Estimates, from a fitted model

For each compound: ML-estimated electronic dielectric constant; ML-estimated Youngs modulus [GPa]
MnI, 5.6 28.6
MoS1.58Se0.42, 12.7 94
Pb0.11Sn0.89Te, 45.4 61
Au2LiO5, 5.9 89
InSbTeSe2, 15.2 35.9
Al2BaB2S7, 4.49 45.9
Be0.98Mg0.02Se, 5.6 124
CdBr, 4.70 23.7